Learned estimates of DFT results for known or invented materials.

[ML-r2SCAN+rVV10 with HSE06 band edges] Mg₂Cd₂Te₃S in C2, monoclinic, Er_Cd, defect formation energy minimized over growth conditions (remark: further charges may be stable): formation energy with Fermi level in mid gap = 1.10 eV